| crystal | functional | result |
|---|---|---|
| BiOF(001) on a SiC(100) (F-43m) substrate | ML-r2SCAN+rVV10 with HSE06 band edges | valence-band offset (BiOF minus SiC) -2.20 eV |
| LaOF(100) on a NaCl(100) substrate | ML-r2SCAN+rVV10 with HSE06 band edges | valence-band offset (LaOF minus NaCl) 0.74 eV |
| KF(100) on a ZnF2(110) substrate | ML-r2SCAN+rVV10 with HSE06 band edges | valence-band offset (KF minus ZnF2) 0.88 eV |
| SrHfO3(010) on an InGaAs2(100) [zincblende (110)] substrate | ML-r2SCAN+rVV10 with HSE06 band edges | valence-band offset (SrHfO3 minus InGaAs2) -2.97 eV |
| K3Sb(10-10) on an AlF3(01-12) substrate | ML-r2SCAN+rVV10 with HSE06 band edges | valence-band offset (K3Sb minus AlF3) 7.04 eV |
| AlGaAs2(001) [zincblende (100)] on an YCuS2(100) substrate | ML-r2SCAN+rVV10 with HSE06 band edges | valence-band offset (AlGaAs2 minus YCuS2) 1.21 eV |
| Fm-3m RbF(100) on P-4m2 HgCdTe2(100) [zincblende (110)] | ML-r2SCAN+rVV10 with HSE06 band edges | valence-band offset (RbF minus HgCdTe2) -3.85 eV |
| SrCaSi(100) on a CuInS2(103) substrate | ML-r2SCAN+rVV10 with HSE06 band edges | valence-band offset (SrCaSi minus CuInS2) 0.41 eV |
| Fd-3m Ge(111) on Imma SiB3(100), fit 2 | ML-r2SCAN+rVV10 with HSE06 band edges | valence-band offset (Ge minus SiB3) 1.21 eV |
| BaO2(110) on a Bi2Te3(0001) substrate | ML-r2SCAN+rVV10 with HSE06 band edges | valence-band offset (BaO2 minus Bi2Te3) -0.07 eV |
| Nb2O5(100) on a Si2N2O(110) substrate | ML-r2SCAN+rVV10 with HSE06 band edges | valence-band offset (Nb2O5 minus Si2N2O) -1.03 eV |
| Pmn21 Te2SO7(010) on Fd-3m Ge(110), fit 4 | ML-r2SCAN+rVV10 with HSE06 band edges | valence-band offset (Te2SO7 minus Ge) -4.42 eV |
| ZnSe2(100) on a CeO2(110) substrate | ML-r2SCAN+rVV10 with HSE06 band edges | valence-band offset (ZnSe2 minus CeO2) 1.85 eV |
| P-4m2 InGaSb2(001) [zincblende (100)] on P21/c As2Se3(010) | ML-r2SCAN+rVV10 with HSE06 band edges | valence-band offset (InGaSb2 minus As2Se3) 1.44 eV |
| TiO2(100) (P42/mnm) on a Sb2Se3(100) substrate | ML-r2SCAN+rVV10 with HSE06 band edges | valence-band offset (TiO2 minus Sb2Se3) -2.38 eV |
| ZnWO4(110) on an InN(11-20) substrate, lattice match 3 | ML-r2SCAN+rVV10 with HSE06 band edges | valence-band offset (ZnWO4 minus InN) -1.80 eV |
| Cu2O(111) on a ZnGeO3(0001) substrate | ML-r2SCAN+rVV10 with HSE06 band edges | valence-band offset (Cu2O minus ZnGeO3) 2.65 eV |
| SiO2(001) (P41212) on an orthorhombic BiVO4(010) substrate | ML-r2SCAN+rVV10 with HSE06 band edges | valence-band offset (SiO2 minus BiVO4) -1.14 eV |
| ZnAl2Te4(100) on a BaZrO3(100) substrate, lattice match 2 | ML-r2SCAN+rVV10 with HSE06 band edges | valence-band offset (ZnAl2Te4 minus BaZrO3) -0.15 eV |
| R-3m Al4C3(0001) on Fm-3m AgCl(100), fit 2 | ML-r2SCAN+rVV10 with HSE06 band edges | valence-band offset (Al4C3 minus AgCl) 0.99 eV |
| ThO2(111) on a CaNb2O4(010) substrate | ML-r2SCAN+rVV10 with HSE06 band edges | valence-band offset (ThO2 minus CaNb2O4) -5.11 eV |
| BaZnF4(110) on a Zn2SnO4(101) [spinel (111)] substrate | ML-r2SCAN+rVV10 with HSE06 band edges | valence-band offset (BaZnF4 minus Zn2SnO4) -1.88 eV |
| C2/m As2Te3(001) on I41/a CaMoO4(101) | ML-r2SCAN+rVV10 with HSE06 band edges | valence-band offset (As2Te3 minus CaMoO4) 2.65 eV |
| CaO(100) on a tetragonal BaTiO3(100) substrate | ML-r2SCAN+rVV10 with HSE06 band edges | valence-band offset (CaO minus BaTiO3) 0.16 eV |
| LiF(100) on a PbClF(001) substrate | ML-r2SCAN+rVV10 with HSE06 band edges | valence-band offset (LiF minus PbClF) -1.37 eV |
| NaCl(100) on a B4C(010) substrate | ML-r2SCAN+rVV10 with HSE06 band edges | valence-band offset (NaCl minus B4C) -2.85 eV |
| P-4m2 Si3Ge(110) [diamond structure (100)] on P-4m2 CdZnTe2(001) [zincblende (100)] | ML-r2SCAN+rVV10 with HSE06 band edges | valence-band offset (Si3Ge minus CdZnTe2) 0.39 eV |
| AlAs(110) on a Mg3Sb2(0001) substrate | ML-r2SCAN+rVV10 with HSE06 band edges | valence-band offset (AlAs minus Mg3Sb2) -0.74 eV |
| P-4m2 AlGaAs2(100) [zincblende (110)] on R-3m Ba3V2O8(0001) | ML-r2SCAN+rVV10 with HSE06 band edges | valence-band offset (AlGaAs2 minus Ba3V2O8) 0.47 eV |
| GaAs(110) on a cubic GaN(110) substrate | ML-r2SCAN+rVV10 with HSE06 band edges | valence-band offset (GaAs minus GaN) 1.71 eV |
| P63/mmc MoSe2(0001) on P42/mnm SnO2(110) | ML-r2SCAN+rVV10 with HSE06 band edges | valence-band offset (MoSe2 minus SnO2) 3.04 eV |
| Sr3BiN(100) on a CsS(011) substrate | ML-r2SCAN+rVV10 with HSE06 band edges | valence-band offset (Sr3BiN minus CsS) 2.23 eV |